Properties predicted by machine learning for real and hypothetical materials

BaNbO3(110) covered by CuAu(101) / ML-r²SCAN+rVV10 (remark: this method failed a lab check) / work of separation 1.5 J/m²
Co12FeSc [Amm2], neutral missing scandium atom, Sc-rich / ML-r2SCAN / formation energy 3.4 eV
W6Cr14Al6Ta4C15 [P4/nmm] / ML-PBEsol / shear modulus 165 GPa
cubic LiI / ML-r2SCAN / static dielectric constant 16
CuZn(110) on SrF2(110) (fluorite structure) / ML-r²SCAN+rVV10 with HSE06 band edges / electron barrier 3.9 eV
amorphous Si56Zr22Mg22 oxide / ML-r²SCAN+rVV10 (remark: a learned potential made the glass) / Young's modulus 89 GPa
Ba2FeZr3F20 [P1], (110) surface / ML-r2SCAN / surface energy 0.3 J/m²
(101) SnLu3 surface [P4/mmm] / ML-r²SCAN+rVV10 / work function 3.5 eV